These calculated values have been blurred a little, so none is exact

approximate HSE06 run on corundum (alumina), germanium atom occupying an aluminum lattice site next to a carbon atom occupying an oxygen lattice site (remark: C_O–Ge_Al(+7) can rearrange into a lower defect; C_O–Ge_Al(+7) is lower with its parts further apart; C_O–Ge_Al(+7) may not be converged; C_O–Ge_Al(+5) may not be converged; the host may rearrange around C_O–Ge_Al(+7)) finished: (+7/+5) transition level below the conduction band = 7.85 eV
approximate HSE06 run on hexagonal gallium nitride, beryllium at an interstitial site next to a lithium atom occupying a gallium lattice site (remark: Li_Ga–Be_i(0) can rearrange into a lower defect; Li_Ga–Be_i(0) is lower with its parts further apart; Li_Ga–Be_i can rearrange into a lower defect) finished: (+1/0) donor level below the conduction band = 2.75 eV
approximate HSE06 run on 4H-silicon carbide, beryllium atom occupying a silicon lattice site next to a boron atom occupying a carbon lattice site (remark: B_C–Be_Si can rearrange into a lower defect) finished: (−2/−3) triple acceptor level below the conduction band = -0.16 eV